Machine-learning estimates, not calculations

| compound | theory | remark | separation work [J/m^2] |
|---|---|---|---|
| Zn(0001) on top of TiSi-ended Mn5Si3-type Ti5Si3(0001) | ML-r²SCAN+rVV10 | this method has passed no lab check, and failed one on pairs that react | 2.23 |